Approximate values from a learned model:

We ran ML-DFT-r2SCAN on V2AlIr [P4/mmm, tetragonal] and found that its interband ε2 (2 eV) is 28.6. We ran ML-r²SCAN+rVV10 on Sc4P2TeS [P-31m, trigonal] and found that its reflectance (450 nm) is 32.4 %. When NbTiSe [Pnma, orthorhombic] is calculated with ML-DFT-r2SCAN, the unscreened plasma energy of free electrons is 3.43 eV. We ran ML-DFT-r2SCAN on Ge(TeO3)2 [Pa-3] and found that its strongest infrared line's intensity is 2800 km/mol. We ran ML-DFT-r2SCAN on CsGaAs2O7 [P-1] and found that its density is 4.66 g/cm³. We ran ML-r²SCAN+rVV10 on SeO2Cl2 [Fdd2] and found that its hole mass (along c) is 11.0 m_e. We ran ML-DFT-r2SCAN on Mg2AgSn2Ge5 [P21/m, monoclinic] and found that its interband ε2 (5 eV) is 5.90. When HfMnAl5 [Fmm2, orthorhombic] is calculated with ML-DFT-r2SCAN, the mean sound speed is 3.88 km/s. When TiRhPtAu [I-4m2, tetragonal] is calculated with ML-DFT-r2SCAN, the reflectance (633 nm) is 57.9 %. We ran ML-DFT-r2SCAN on Na2TlV2BP4S15 [Fdd2] and found that its vibrational free energy (200 K) is 29.5 meV/atom. When F2NiZn6 [P-3m1, trigonal] is calculated with ML-DFT-r2SCAN, the resistivity times mean free path along worst axis is 33.0 ×10⁻¹⁶ Ω m². We ran ML-DFT-r2SCAN on YHfB4 [P6/mmm, hexagonal] and found that its resistivity times mean free path along worst axis is 14.7 ×10⁻¹⁶ Ω m². When orthorhombic SnS(100) grown on GdP(110) (F-43m) is calculated with ML-r²SCAN+rVV10, the interface dipole is 0.23 eV. When Ag0.75Si0.07Sb0.18 amorphous alloy is calculated with ML-r²SCAN+rVV10 (remark: a learned potential made the glass), the mean coordination is 9.0. When a (001) slab of BaCa3Ti4O12 [I4mm, tetragonal] is calculated with ML-DFT-r2SCAN, the predicted gap at face is 2.39 eV. We ran ML-DFT-r2SCAN on La6CuZn5 [Cmmm, orthorhombic] and found that its longitudinal sound speed is 3.56 km/s.